CdS1−xSex (x = 0.4375)/Zn0.3125Mg0.6875S0.25Se0.75 heterojunction, coherently strained to (001)-oriented InP
functional: ML-HSE06 + SOC
remark: this method failed a lab check
valence band offset (CdS0.5625Se0.4375 relative to Zn0.3125Mg0.6875S0.25Se0.75): 0.33 eV